Surrogate-model predictions

{"compound": "Pm-3m Ti3AlN(100) covered by R-3m PtCoO2(01-12)", "method": "ML-predicted r²SCAN+rVV10", "W_sep [J m-2]": 3.51}
{"compound": "I4_1/amd NbBO4(110) covered by P6_3mc GaN(10-10)", "method": "ML-predicted r²SCAN+rVV10", "W_sep [J m-2]": 0.93}
{"compound": "P6_3/mmc TaS2(0001) covered by Fm-3m Al(100)", "method": "ML-predicted r²SCAN+rVV10", "W_sep [J m-2]": 1.25}
{"compound": "Pnma SrCO3(001) covered by I-42d MgGeP2(100)", "method": "ML-predicted r²SCAN+rVV10", "W_sep [J m-2]": 0.24}
{"compound": "Cmcm CaPtO3(110) covered by Pca2_1 ZrO2(100)", "method": "ML-predicted r²SCAN+rVV10", "W_sep [J m-2]": 2.2}
{"compound": "Pm-3m HoTl(111) covered by P6_3/mmc AlTi4N3(0001)", "method": "ML-predicted r²SCAN+rVV10", "W_sep [J m-2]": 3}
{"compound": "P4_2/mnm MgF2(100) covered by I4_1/amd MoB(001)", "method": "ML-predicted r²SCAN+rVV10", "remark": "this method failed a lab check: work of separation", "W_sep [J m-2]": 0.81}
{"compound": "F-43m InP(100) covered by I4/mcm Ta2B(001)", "method": "ML-predicted r²SCAN+rVV10", "remark": "this method failed a lab check: work of separation", "W_sep [J m-2]": 3.65}
{"compound": "baddeleyite-type HfO2(111) with an Ag(001) overlayer", "method": "ML-predicted r²SCAN+rVV10", "remark": "this method failed a lab check: a work of adhesion's change between two substrates", "W_sep [J m-2]": 0.73}
{"compound": "Fd-3m Si(100) covered by Im-3m Mo(111)", "method": "ML-predicted r²SCAN+rVV10", "remark": "this method failed a lab check: work of separation", "W_sep [J m-2]": 4.13}
{"compound": "I4/m Ti5Se4(100) covered by Pm-3m PrMg(110)", "method": "ML-predicted r²SCAN+rVV10", "W_sep [J m-2]": 1.19}
{"compound": "P4/nmm NdSF(001) covered by I4/mmm Mn2Au(001)", "method": "ML-predicted r²SCAN+rVV10", "remark": "this method failed a lab check: work of separation", "W_sep [J m-2]": 1.58}